{"formula": "PbLaGe", "sg": "Cmcm, No. 63", "case": "(023) face", "xc": "ML-r²SCAN", "work function [eV]": 3.5}
{"formula": "AuVSb", "sg": "P4/nmm, No. 129", "xc": "ML-r²SCAN", "shear modulus [GPa]": 28}
{"formula": "interface of SrHfO3 with NaTaO3 grown on AgNbO3(001)", "xc": "an ML model of a dielectric-dependent hybrid + spin-orbit coupling", "remark": "this method failed a lab check", "electron barrier from the first layer into the second [eV]": -1.9}
{"formula": "In3Pd4MgBa2", "sg": "P-4m2, No. 115", "xc": "ML-r²SCAN", "bulk modulus [GPa]": 63}